Estimates for ideal, clean interfaces

Within ML-r2SCAN+rVV10, GeO2(10-10) [P3_121]/BeSe(110) [F-43m] is found to have a separation work of 1.8 J/m2.

VIr3(111) [Pm-3m]/YbHg(110) [Pm-3m] was studied in ML-r2SCAN+rVV10, where its separation work equals 3 J/m2.

Within ML-r2SCAN+rVV10, Au(111) deposited on MgB-terminated MgB2(10−14) (remark: this method has passed no lab check, and failed one on pairs that react) is found to have an ideal work of separation (W_sep) of 2.4 J/m2.

Within ML-r2SCAN+rVV10, Pt3Si(10-1) [C2/m]/La(0001) [P6_3/mmc] is found to have a separation work of 3.9 J/m2.